formula & theory & remark & work of adhesion (at most twice the metal's surface energy) [J/m²] \\
\hline
film of Bi(0001) on α-silicon nitride-type Si3N4(0001) & ML-r2SCAN+rVV10 & this method failed a lab check & 0.43 \\
film of Cr(110) on MgCO3(10−14) & ML-r2SCAN+rVV10 & this method failed a lab check & 0.8 \\
Cu3Au(111) on Mo-ended Mo3Si(110) (A15 structure) & ML-r2SCAN+rVV10 & this method failed a lab check & 3.3 \\
film of Ag(001) on BaWO4(101) & ML-r2SCAN+rVV10 & this method failed a lab check & 0.46 \\
Ir(111) on TiC(001) (rock salt structure) & ML-r2SCAN+rVV10 & this method failed a lab check & 3.5 \\
film of Ni(111) on Ta-ended Ta2B(001) & ML-r2SCAN+rVV10 & this method failed a lab check & 5 \\
In(101) on TiO2-ended BaTiO3(001) (cubic perovskite structure) & ML-r2SCAN+rVV10 & this method failed a lab check & 0.8 \\
film of Al3Sc(111) on Sn-ended SrSnO3(010) & ML-r2SCAN+rVV10 & this method failed a lab check & 2.3 \\
film of CuAu(101) on LaOCl(001) & ML-r2SCAN+rVV10 & this method failed a lab check & 0.42 \\
film of Bi(0001) on ZnAl2O4(001) & ML-r2SCAN+rVV10 & this method failed a lab check & 0.34 \\
Zn(0001) on B-ended TiB2(0001) (aluminium diboride structure) & ML-r2SCAN+rVV10 & this method failed a lab check & 1.2 \\
film of Cr(110) on Mo2N(001) & ML-r2SCAN+rVV10 & this method failed a lab check & 3.7 \\
film of Zr(0001) on Ta2C(0001) & ML-r2SCAN+rVV10 & this method failed a lab check & 3.8 \\
Zr(0001) on C(111) (diamond structure) & ML-r2SCAN+rVV10 & this method failed a lab check & 3.2 \\
film of Pt(001) on B-ended VB2(0001) & ML-r2SCAN+rVV10 & this method failed a lab check & 4.5 \\
film of Sr(001) on YF3(111) & ML-r2SCAN+rVV10 & this method failed a lab check & 0.6 \\